Estimates, from a fitted model

For each compound: ML-estimated high-frequency dielectric constant; ML-estimated Debye temperature [K]; ML-estimated thermal conductivity [W/m·K]
As$_4$Pr$_2$SnZn | 15.0 264 3.58
cesium trifluorozincate | 2.22 272 2.01
Pb$_{1.83}$Mg$_{0.82}$Nb$_{1.18}$O$_{6.39}$ | 5.5 342 1.24
Dy$_2$O$_7$Zr$_2$ | 4.23 517 1.94
palladium(III) chloride | 5.6 185 2.96
BiGeSe | 24.8 176 1.06
Bi$_6$Br$_2$Mn$_6$O$_{29}$Tb$_6$ | 5.5 337 1.41
FeTa$_{0.8}$Cr$_{0.2}$Se$_4$ | 14.3 207 2.93
Ge3As4 (P63/m) | 14.9 266 4.92
Ba$_3$K$_2$S$_4$ | 3.97 220 1.50
Fe$_{0.9}$Cu$_{0.1}$Cr$_2$S$_4$ | 11.8 379 2.79
Ca$_2$In$_2$O$_5$ | 3.70 397 4.42
MnBi$_{0.18}$Sb$_{1.82}$Te$_4$ | 30.1 165 1.10
Ag$_2$Cl$_6$Ti | 4.23 164 0.475
B$_2$BaCr$_2$S$_7$ | 6.1 292 1.38
Cd$_3$P$_{0.6}$As$_{1.4}$ | 15.1 193 1.56
Ca2Zn(ClO)2 (I4/mmm) | 3.46 383 2.88
diholmium tritelluride (Fddd, #70) | 9.1 191 1.48
RbFe(WO4)2 | 3.50 256 2.39
Ba$_2$Bi$_4$Br$_2$O$_{13}$Ti$_3$ | 5.0 277 1.05
TlGaO2 | 4.57 242 2.64
CaEr$_2$O$_4$ | 3.82 409 2.25
GaAs0.2P0.8O4 | 2.60 390 3.46
Ag$_2$GeSe$_4$Zn | 7.4 197 0.59
Ga$_4$O$_{12}$Si$_3$ | 2.86 562 6.8
Sb$_{1.01}$Ce$_{0.02}$Se$_2$ | 14.8 171 1.11
Pb$_{0.1}$Sn$_{0.9}$Se | 21.2 195 0.82
Al$_4$Ca$_2$Ge$_5$O$_{18}$ | 2.67 451 2.63
Dy$_2$H$_2$Nb$_2$O$_{12}$S | 3.87 401 1.48
CdBi$_{0.3}$Sb$_{1.7}$Te$_4$ | 30.0 164 0.63
BaN$_5$Ta$_2$ | 7.7 333 4.45